Surrogate-model predictions

With ML-predicted r2SCAN+rVV10, we obtain for Fm-3m NdSb(100) on P213 CoSi(111) a work of separation of 2.4 J/m².
Calculations on B1 HoS(100) deposited on scheelite-type CaZnF₄(101) with ML-predicted r2SCAN+rVV10 (remark: this method failed a lab check: work of separation) yield a work of separation of 1.4 J/m².
With ML-predicted r2SCAN+rVV10, we obtain for 3C-Ag(111) deposited on cubic LaZn(110) a work of separation of 2 J/m².
With ML-predicted r2SCAN+rVV10, we obtain for Fm-3m Cu(111) on Pm-3m ZrIr3(100) a work of separation of 4.2 J/m².
With ML-predicted r2SCAN+rVV10, we obtain for trigonal CaZn₂As₂(10-11) deposited on tetragonal PbClF(001) a work of separation of 0.4 J/m².
Calculations on CuPd(110) in contact with Ca-terminated orthorhombic perovskite-type CaTiO₃(010) with ML-predicted r2SCAN+rVV10 (remark: this method failed a lab check: a work of adhesion's change between two substrates) yield a work of separation of 1.1 J/m².
With ML-predicted r2SCAN+rVV10, we obtain for rhombohedral perovskite CsGeI₃(11-20) deposited on orthorhombic Zn₂SnO₄(010) [spinel (110)] a work of separation of 0.5 J/m².
Calculations on tetragonal SrGa₄(103) deposited on cubic ScPt₃(100) with ML-predicted r2SCAN+rVV10 yield a work of separation of 3.3 J/m².
Calculations on cubic Mo₃Si(100) deposited on tetragonal InGaSb₂(100) [zincblende (110)] with ML-predicted r2SCAN+rVV10 (remark: this method failed a lab check: work of separation) yield a work of separation of 2.5 J/m².
With ML-predicted r2SCAN+rVV10, we obtain for Zr(0001) in contact with Hf-terminated orthorhombic perovskite-type SrHfO₃(101) (remark: this method failed a lab check: a work of adhesion's change between two substrates) a work of separation of 2 J/m².
Calculations on monoclinic Hf₂Te(100) deposited on tetragonal CuBSe₂(110) with ML-predicted r2SCAN+rVV10 (remark: this method failed a lab check: work of separation) yield a work of separation of 1.4 J/m².
Calculations on Fm-3m SrCl2(111) on F-43m CdS(110) with ML-predicted r2SCAN+rVV10 yield a work of separation of 0.4 J/m².
With ML-predicted r2SCAN+rVV10, we obtain for I4/mmm Ca4As2O(001) on Fm-3m LiH(100) a work of separation of 0.4 J/m².
Calculations on TaN(11-20) (P-62m) deposited on Cu3Au-type VIr₃(110) with ML-predicted r2SCAN+rVV10 yield a work of separation of 3.3 J/m².
Calculations on α-V₃S(110) deposited on hcp Er(10-11) with ML-predicted r2SCAN+rVV10 yield a work of separation of 2.6 J/m².
Calculations on B2 NdCd(111) deposited on rhombohedral Bi(0001) with ML-predicted r2SCAN+rVV10 yield a work of separation of 1.7 J/m².
With ML-predicted r2SCAN+rVV10, we obtain for hexagonal TaB₂(10-11) deposited on MAX-phase V₂GaC(10-10) a work of separation of 1.8 J/m².
Calculations on MgCu2-type ScNi₂(111) deposited on cubic TmAu(110) with ML-predicted r2SCAN+rVV10 yield a work of separation of 3.1 J/m².
Calculations on trigonal MgO₂H₂(0001) deposited on rhombohedral La₄Ti₃O₁₂(01-12) with ML-predicted r2SCAN+rVV10 yield a work of separation of 1 J/m².
Calculations on orthorhombic Pt₂Ge₃(201) deposited on cubic Ta₃Al₂C(100) with ML-predicted r2SCAN+rVV10 yield a work of separation of 3.3 J/m².
With ML-predicted r2SCAN+rVV10, we obtain for tetragonal Pt₂Si(101) deposited on cubic Nb₃Al₂C(110) a work of separation of 3.6 J/m².
With ML-predicted r2SCAN+rVV10, we obtain for hexagonal LiPd(10-10) deposited on orthorhombic AgCuS(010) (remark: this method failed a lab check: work of separation) a work of separation of 2.1 J/m².
Calculations on orthorhombic PtGe₂(101) deposited on 3C-Ag(110) with ML-predicted r2SCAN+rVV10 yield a work of separation of 1.8 J/m².
With ML-predicted r2SCAN+rVV10, we obtain for body-centered cubic V(111) deposited on rhombohedral Sb(0001) a work of separation of 3 J/m².
Calculations on stannite-type Cu₂CdSnTe₄(001) deposited on cubic PbTe(110) with ML-predicted r2SCAN+rVV10 yield a work of separation of 0.5 J/m².
With ML-predicted r2SCAN+rVV10, we obtain for CuAu-type NbIr(110) deposited on orthorhombic ZrGe₂(021) a work of separation of 3.7 J/m².
With ML-predicted r2SCAN+rVV10, we obtain for tetragonal GeO₂(100) deposited on cubic CuI(100) a work of separation of 0.4 J/m².
Calculations on P4/mmm NbIr(101) on I-42m Ag2ZnSnS4(110) with ML-predicted r2SCAN+rVV10 (remark: this method failed a lab check: work of separation) yield a work of separation of 2.3 J/m².
Calculations on Sb(0001) in contact with monazite-type LaPO₄(001) with ML-predicted r2SCAN+rVV10 (remark: this method failed a lab check: a work of adhesion's change between two substrates) yield a work of separation of 0.3 J/m².
Calculations on P63/mcm Zr5Al3C(10-10) on Cmcm TiSi2(001) with ML-predicted r2SCAN+rVV10 yield a work of separation of 3 J/m².
With ML-predicted r2SCAN+rVV10, we obtain for cubic Ar(110) deposited on orthorhombic MgSiN₂(010) a work of separation of 0.2 J/m².
With ML-predicted r2SCAN+rVV10, we obtain for P21/m Ta2Se3(10-1) on P63/mmc Zr3Al3C5(0001) a work of separation of 1.5 J/m².